Surrogate-model predictions

## film of CsCl-type TbMg(110) on tetragonal Nb₃Si(100)
ML-r²SCAN+rVV10 results
ideal work of separation: 2.6 J m-2

## P3121 IrGe4(0001) on Pna21 ZnGeN2(100)
ML-r²SCAN+rVV10 results
remark: this method failed a lab check: work of separation
ideal work of separation: 2.2 J m-2

## film of trigonal TiTe₂(0001) on α-Ti₂Se(110)
ML-r²SCAN+rVV10 results
ideal work of separation: 1.8 J m-2

## film of L12 NbRh₃(100) on orthorhombic PdSi(011)
ML-r²SCAN+rVV10 results
ideal work of separation: 4 J m-2